Rough figures, taken from calculations and perturbed at random

Q: What does approximate r2SCAN give for C substituting O and migrating via a O vacancy with charge -2 in bixbyite Y2O3 (remark: At the highest saddle the closed shell isn't the lowest electronic state)?
A: The migration energy (in all three dimensions) is 2.61 eV.

Task: estimate the approximate HSE06 result for Sc substituting for Al as a nearest neighbour of a vacant Al site in wurtzite AlN [P63mc] (remark: Sc_Al–v_Al can rearrange into a lower defect; v_Al can rearrange into a lower defect).
Answer: binding energy of the neutral pair 0.14 eV

Task: estimate the approximate r2SCAN result for mobile interstitial Ag [+1] in BN [P63/mmc] (hexagonal).
Answer: diffusion barrier (within the (0 0 1) plane) 0.25 eV

Q: What does approximate HSE06 give for the Mg_Al-H_i complex in rhombohedral LaAlO3 [R-3c]?
A: The reaction energy gain for Mg_Al(-1) + H_i(-1) → Mg_Al–H_i(-2) is 0.25 eV.

Q: What does approximate HSE06 give for the N vacancy beside a B_Ga substitution in wurtzite GaN?
A: The binding energy (positive if they attract) (B_Ga(0) + v_N(+1) → B_Ga–v_N(+1)) is 1.34 eV.

Q: What does approximate HSE06 give for the Li_Ga-N_O pair in beta-Ga2O3?
A: The ε(-2/-3) measured down from the conduction band edge is 0.45 eV.

Task: estimate the approximate HSE06 result for the Si_Hf-V_O complex in polar orthorhombic HfO2.
Answer: binding energy (positive if they attract) (Si_Hf(-2) + v_O(0) → Si_Hf–v_O(-2)) 0.94 eV

Q: What does approximate HSE06 give for the Ge_Si-Sb_Si pair in diamond cubic Si?
A: The complex binding energy, Ge_Si(0) + Sb_Si(+1) → Ge_Si–Sb_Si(+1) is -0.62 eV.

Task: estimate the approximate HSE06 result for a nearest-neighbor pair of a vacancy on the N site and a B_Si substitution in Si2N2O [Cmc21] (remark: B_Si–v_N can rearrange into a lower defect; v_N(0) can rearrange into a lower defect; v_N can rearrange into a lower defect).
Answer: neutral-state association energy 4.66 eV

Q: What does approximate HSE06 give for an extra O atom between lattice sites with a single B atom replacing Si as its nearest neighbour in 4H-SiC (remark: B_Si–O_i can rearrange into a lower defect)?
A: The binding energy (positive if they attract) (B_Si(-1) + O_i(0) → B_Si–O_i(-1)) is 1.37 eV.

Task: estimate the approximate HSE06 result for a vacancy left by a missing In atom and one F atom in an interstitial position side by side in bixbyite In2O3 (remark: v_In–F_i(0) can rearrange into a lower defect; the host may rearrange around v_In–F_i(0); v_In–F_i can rearrange into a lower defect; F_i can rearrange into a lower defect).
Answer: energy lowering upon pairing, v_In(0) + F_i(0) → v_In–F_i(0) 1.28 eV

Q: What does approximate HSE06 give for an Al_Zr substitution paired with a Ge_Zr substitution in monoclinic ZrO2 [P21/c]?
A: The binding energy (attraction positive) for Al_Zr(0) + Ge_Zr(0) → Al_Zr–Ge_Zr(0) is 0.39 eV.